Estimates, from a fitted model

# ML-estimated enthalpy of formation [eV/atom]; ML-estimated highest Γ-point phonon frequency [cm⁻¹]; ML-estimated volume per atom [Å³]
tetragonal La3O4 [P42/mbc]: -3.7, 422, 17.02
NdP5: -0.66, 492, 21.0
Sn3Pt: -0.39, 172, 22.5
Cs2Na13Sb5: -0.53, 174, 30.7
S3SiZn: -0.9, 591, 20.2
YZn4: -0.38, 236, 17.84
SrCe0.71Y0.29O2.975 [Pnma]: -3.5, 653, 15.46
InSI (indium thioiodide): -0.67, 339, 31.8
HfP: -1.4, 356, 17.66
LaTaS4: -1.7, 406, 22.5
CeTi2: -0.04, 250, 22.6
Ge2Te3: -0.12, 278, 30.8
LiWO2: -1.9, 613, 9.32
Ho2O6S: -3.0, 1140, 11.92
Nd4Gd2Se3S6: -2.3, 287, 24.7
ZrCO3: -2.6, 1376, 11.94
K2W3As4O20: -1.9, 1083, 14.54
K1.98Na0.02O2: -1.3, 771, 19.04
orthorhombic Au2Se3 (auric selenide) [Pnma]: 0.00, 230, 23.7
tetragonal NiN3 [I41/a]: 0.52, 1777, 10.59
Zr5Al3 [P63/mcm]: -0.47, 366, 20.6
ClInO: -1.7, 600, 19.05
EuBr3: -2.0, 183, 30.1
MgAs: -0.59, 302, 21.7